Machine-learning estimates, not calculations

zincblende ZnTe, diffusion of interstitial H, charge state +1
functional: estimated HSE06
migration barrier: 0.49 eV

wurtzite AlN, diffusion of interstitial Cr, charge state +2
functional: ML-estimated r2SCAN
migration barrier: 2.36 eV

diamond-cubic Si, Si-vacancy-assisted migration of Si-site N, charge state +2
functional: ML-r2SCAN
migration barrier: 2.76 eV

TiO2 (space group I41/amd), Au migration by the interstitial mechanism, anatase, charge -1
functional: ML-estimated HSE06
migration barrier: 1.04 eV

bcc W, W-vacancy-assisted migration of W-site F
functional: ML-estimated r2SCAN
migration barrier: 1.6 eV

fluorite-type CaF2, diffusion of interstitial Ba, charge state +2
functional: ML-predicted HSE06
migration barrier: 2.33 eV

AlAs (space group F-43m), W migration by the interstitial mechanism, zinc-blende, charge +2
functional: estimated r2SCAN
migration barrier: 1.46 eV

bixbyite In2O3, diffusion of interstitial Nb, charge state +1
functional: estimated HSE06
migration barrier: 1.78 eV